Calculated results with some random noise added

| Crystal | Symmetry | System | Method | Remark | Result |
|---|---|---|---|---|---|
| α-quartz SiO2 | - | Mg-on-Si substitution and substitutional Ge on the Si site on neighbouring sites | approximate HSE06 | - | fixed-charge binding energy (q = -1) 0.28 eV |
| ZrSiO4 | I41/amd | N_O-V_O pair | approximate HSE06 | N_O–v_O(+1) has rearranged away from the named sites | energy gain upon N_O(-1) + v_O(+2) → N_O–v_O(+1) 1.5 eV |
| HfZrO4 | Pc | complex of a F_O substitution and substitutional Si on the Hf sublattice, an ordered alloy | approximate HSE06 | some electrons of F_O–Si_Hf(-5) may be the host's own; F_O–Si_Hf(-5) may not be converged; some electrons of Si_Hf(-2) may be the host's own | binding energy (attraction positive) for F_O(-1) + Si_Hf(-2) + 2 e⁻ → F_O–Si_Hf(-5) 0.94 eV |
| wurtzite GaN | - | B on Ga's site next to Fe on Ga's site | approximate HSE06 | - | stabilization energy of the pair in B_Ga(+1) + Fe_Ga(0) → B_Ga–Fe_Ga(+1) 0.1 eV |
| silicon | - | Pt_Si substitutional defect with an interstitial Li atom as its nearest neighbour | approximate HSE06 | - | energy released by the reaction Pt_Si(0) + Li_i(+1) → Pt_Si–Li_i(+1) 0.33 eV |
| C-type Sc2O3 | - | 1NN complex of Si on the Sc sublattice with Mg on the Sc sublattice | approximate HSE06 | - | pair binding energy at total charge +1 0.22 eV |
| 3C-SiC | - | B in place of one C atom paired with a vacant C site | approximate HSE06 | - | binding energy with pair and constituents neutral 1.76 eV |
| monoclinic HfO2 | P21/c | one F atom in an interstitial position directly beside the Sr_Hf substitutional defect | approximate HSE06 | Sr_Hf–F_i(-1) can rearrange into a lower defect; the host may rearrange around Sr_Hf–F_i(-1); Sr_Hf–F_i can rearrange into a lower defect; the host may rearrange around Sr_Hf(0); F_i can rearrange into a lower defect | pair binding energy (Sr_Hf(0) + F_i(-1) → Sr_Hf–F_i(-1)) 2.64 eV |
| wurtzite ZnO | P63mc | S_O-V_Zn complex | approximate HSE06 | S_O–v_Zn can rearrange into a lower defect | pair binding energy (S_O(0) + v_Zn(0) → S_O–v_Zn(0)) 1.87 eV |
| InGaZnO4 | P2/m | lithium atom occupying a zinc site beside lithium at a zinc site, an ordered alloy | approximate HSE06 | the host may rearrange around Li_Zn–Li_Zn(+1); a lower state of Li_Zn–Li_Zn(+1) may be missing | fixed-charge binding energy for Li_Zn(0) + Li_Zn(+1) → Li_Zn–Li_Zn(+1) 0.6 eV |
| tetragonal GeO2 | - | Sb at a Ge site beside substitutional F on the O sublattice | approximate HSE06 | - | pair binding energy for a Fermi level at the conduction band's bottom -0.07 eV |
| ZB GaAs | - | Ga on the As sublattice and substitutional Be on the Ga site side by side | approximate HSE06 | - | binding energy for all-neutral constituents 0.55 eV |